Machine-learning estimates, not calculations

[ML-HSE06] 4H-SiC, hydrogen-scandium pair (H_i–Sc_Si) (remark: shallow levels aren't counted): (2−/0) CTL below the CBM = 0.52 eV
[ML-estimated HSE06] 2H-MoS2 [P63/mmc], Cl on S's site next to Sc on Mo's site (remark: shallow levels aren't counted): (−/0) CTL below the CBM = 1.27 eV
[ML-estimated HSE06] α-Al2O3, oxygen-chlorine pair (O_i–Cl_O) (remark: shallow levels aren't counted): (2+/3+) CTL below the CBM = 7.96 eV
[ML-predicted HSE06] diamond-cubic Ge [Fd-3m], Sb on Ge's site next to interstitial Co (remark: shallow levels aren't counted): (0/2+) CTL below the CBM = 0.1 eV
[ML-HSE06] zincblende AlAs, zirconium-tellurium pair (Zr_Al–Te_As) (remark: shallow levels aren't counted): (0/+) CTL below the CBM = 0.59 eV
[ML-predicted HSE06] 2H-WSe2 [P63/mmc], N on Se's site next to Zr on W's site (remark: shallow levels aren't counted): (2−/−) CTL below the CBM = 0.62 eV
[ML-HSE06] ZrSiO4 [I41/amd], tantalum-carbon pair (Ta_Zr–C_O) (remark: shallow levels aren't counted): (5+/7+) CTL below the CBM = 5.08 eV
[ML-estimated HSE06] c-Si, chromium-chromium pair (Cr_i–Cr_Si) (remark: shallow levels aren't counted): (0/+) CTL below the CBM = 0.05 eV
[estimated HSE06] m-ZrO2, tungsten-lanthanum pair (W_Zr–La_Zr) (remark: shallow levels aren't counted): (+/2+) CTL below the CBM = 4.77 eV
[ML-predicted HSE06] wurtzite AlN, yttrium-potassium pair (Y_Al–K_Al) (remark: shallow levels aren't counted): (−/0) CTL below the CBM = 3.89 eV
[ML-estimated HSE06] ordered Hf0.5Zr0.5O2 [Pc], fluorine-beryllium pair (F_i–Be_Hf), atomically ordered alloy (remark: shallow levels aren't counted): (3−/−) CTL below the CBM = 3.57 eV
[ML-predicted HSE06] quartz (SiO2) [P3221], niobium-aluminum pair (Nb_Si–Al_Si) (remark: shallow levels aren't counted): (0/+) CTL below the CBM = 7.28 eV
[surrogate HSE06] cubic CeO2, nitrogen-arsenic pair (N_O–As_Ce) (remark: shallow levels aren't counted): (0/4+) CTL below the CBM = 1.83 eV
[surrogate HSE06] m-HfO2, chromium-aluminum pair (Cr_i–Al_Hf) (remark: shallow levels aren't counted): (2−/−) CTL below the CBM = 0.43 eV
[ML-estimated HSE06] C-type Y2O3, fluorine-carbon pair (F_i–C_i) (remark: shallow levels aren't counted): (−/0) CTL below the CBM = 2.44 eV
[estimated HSE06] α-quartz GeO2, titanium-carbon pair (Ti_Ge–C_O) (remark: shallow levels aren't counted): (3+/4+) CTL below the CBM = 4.67 eV